Machine-learning estimates, not calculations

Crystal  Method  Remark  Work of separation [J/m²]
RuAs₂ (010) (Pnnm) covered by YB₂ (101̄0) (P6/mmm)  ML-predicted r2SCAN+rVV10  this method failed a lab check: work of separation  2.8
HfS₃ (001) (P2₁/m) covered by NbAs (103) (I4₁md)  ML-predicted r2SCAN+rVV10  this method failed a lab check: work of separation  0.7
La₂O₂Te (103) (I4/mmm) covered by ZrB₂ (101̄1) (P6/mmm)  ML-predicted r2SCAN+rVV10  this method failed a lab check: work of separation  1.7
K(110) on BaO(001) (rock salt structure)  ML-predicted r2SCAN+rVV10  this method failed a lab check: a work of adhesion's change between two substrates  0.2